The following values are all machine-learning estimates of the named functional's results, rather than calculations or measurements. Some random noise has been added.

Checked the ML-predicted r2SCAN bulk-to-interface segregation energy for Sb substituting for Si placed at the amorphous ScTaO4-on-Si(001) interface (remark: an idealized interface; a learned potential made the glass) and got about -0.4 eV.
Question: For Ga substituting for Si located at the Si(110)/Zn boundary (remark: an idealized interface), what is the dopant segregation energy (positive if the dopant prefers the semiconductor interior to every interface site) in ML-predicted r2SCAN? Answer: about -1.07 eV.
For an interface between ScPt3 and Si(111) containing the Mg_Si substitutional defect (remark: an idealized interface), we find the ML-predicted r2SCAN best-site segregation energy (interface minus semiconductor interior) to be -3.39 eV.
For reference, the ML-predicted r2SCAN segregation energy for an interstitial Mo atom at the boundary between Ge(111) and a film of PtGe2 (CaCl2 type) (remark: an idealized interface) is -2.5 eV.
Our ML-predicted r2SCAN estimate of the interfacial segregation energy (energy at the preferred interface site, taking the semiconductor interior as zero) for one Zr atom in an interstitial position in the interfacial region of GdSi2/Si(110) (remark: an idealized interface) is about -2.89 eV.
For the segregation energy for an extra Pt atom between lattice sites in the interfacial region of Zr/Ge(001) (remark: an idealized interface), the ML-predicted r2SCAN value is -2.8 eV.
With exchange and correlation described by ML-predicted r2SCAN, the bulk-to-interface segregation energy for an extra Li atom between lattice sites at the buried interface of RhGa-covered Si(001) (remark: an idealized interface) is about -0.8 eV.
For interstitial Mo at the interface that Ge(110) forms with EuSi2 (ThSi2 type) (remark: an idealized interface), we find the ML-predicted r2SCAN interfacial segregation energy to be about -4.8 eV.
What does ML-predicted r2SCAN give for the segregation energy (final minus initial energy as the dopant leaves the semiconductor interior for the best interface site) of the ZrH (relaxed from COD 1540981)/Si(110) interface with an interstitial Au atom (remark: an idealized interface)? -3.61 eV.
ML-predicted r2SCAN best-site segregation energy for the Al_Si substitutional defect where amorphous Ga0.9Al0.1O1.5 meets Si(001) (remark: an idealized interface; a learned potential made the glass): -1.8 eV.
For Ti at an interstitial site sitting between the Cr (bcc) film and the SiGe(110) surface (remark: an idealized interface), ML-predicted r2SCAN gives the bulk-to-interface transfer energy (dopant energy at the best interface site minus that in the semiconductor) as about -2.2 eV.
With the ML-predicted r2SCAN functional, the dopant segregation energy (positive if the dopant prefers the semiconductor interior to every interface site) for the Zn_Si substitutional defect at the plane of contact between CoSi and SiGe(001) (remark: an idealized interface) works out to -1.0 eV.
